Estimates from a network trained on simulations for known or invented materials (not first-principles results):

ML-r2SCAN+rVV10 gives Sb5Te6 (R-3m) (remark: without LO-TO splitting) a top zone-centre optical mode of 162 cm^-1.